Surrogate-model predictions

The titanium–potassium complex (Ti_Hf–Kᵢ) in monoclinic HfO₂ was studied in ML-predicted hybrid DFT (HSE06) (remark: shallow levels aren't counted), where its (2+/+) defect level below the bottom of the conduction band equals 5.44 eV.
Within ML-estimated hybrid DFT (HSE06), Mg on Be's site next to P on Be's site in wurtzite BeO (P63mc) (remark: shallow levels aren't counted) is found to have a (3-/5-) defect level below the bottom of the conduction band of 0 eV.
The lanthanum–niobium complex (La_Zn–Nb_Zn) in cubic ZnS was studied in estimated hybrid DFT (HSE06) (remark: shallow levels aren't counted), where its (2+/+) defect level below the bottom of the conduction band equals 1.24 eV.
The chlorine–lithium complex (Cl_O–Li_Al) in α-Al₂O₃ (R-3c, No. 167) was studied in estimated hybrid DFT (HSE06) (remark: shallow levels aren't counted), where its (0/-) defect level below the bottom of the conduction band equals 6.75 eV.
The calcium–lithium complex (Ca_Mg–Li_Mg) in rock salt MgO was studied in ML-predicted hybrid DFT (HSE06) (remark: shallow levels aren't counted), where its (0/-) defect level below the bottom of the conduction band equals 5.88 eV.
Within ML-estimated hybrid DFT (HSE06), the sulfur–selenium complex (S_O–Se_O) in wurtzite ZnO (P6₃mc, No. 186) (remark: shallow levels aren't counted) is found to have a (+/0) defect level below the bottom of the conduction band of 1.94 eV.
The tantalum–carbon complex (Ta_Zr–Cᵢ) in HfZrO₄ (Pc, No. 7) (ordered alloy structure) was studied in surrogate hybrid DFT (HSE06) (remark: shallow levels aren't counted), where its (2-/3-) defect level below the bottom of the conduction band equals 0.51 eV.
Within ML-estimated hybrid DFT (HSE06), Ca on C's site next to Ti on Si's site in 4H-SiC (P63mc) (remark: shallow levels aren't counted) is found to have a (-/2-) defect level below the bottom of the conduction band of 0.83 eV.
The carbon–niobium complex (C_Ti–Nb_Ti) in anatase TiO₂ (I4₁/amd, No. 141) was studied in estimated hybrid DFT (HSE06) (remark: shallow levels aren't counted), where its (3+/2+) defect level below the bottom of the conduction band equals 3.18 eV.
Within ML-hybrid DFT (HSE06), the strontium–tantalum complex (Sr_Al–Ta_Al) in 2H-AlN (remark: shallow levels aren't counted) is found to have a (+/0) defect level below the bottom of the conduction band of 1.5 eV.
The zinc–zinc complex (Zn_Si–Zn_Si) in sinoite (Si₂N₂O) was studied in ML-estimated hybrid DFT (HSE06) (remark: shallow levels aren't counted), where its (0/-) defect level below the bottom of the conduction band equals 5.44 eV.
Within surrogate hybrid DFT (HSE06), Li on Ga's site next to Mo on Ga's site in beta-Ga2O3 (C2/m) (remark: shallow levels aren't counted) is found to have a (-/2-) defect level below the bottom of the conduction band of 0.1 eV.